BaMnSeO6 (C2)
functional: ML-hybrid DFT (HSE06)
electronic zero-frequency reflectivity R(0): 0.108

Mn3SeO6 (R-3)
functional: ML-hybrid DFT (HSE06)
electronic zero-frequency reflectivity R(0): 0.111

SrGeSO6 (P-31c)
functional: ML-hybrid DFT (HSE06)
electronic zero-frequency reflectivity R(0): 0.071

orthorhombic lanthanum lutetium oxide
functional: ML-DFT (r2SCAN)
electronic zero-frequency reflectivity R(0): 0.125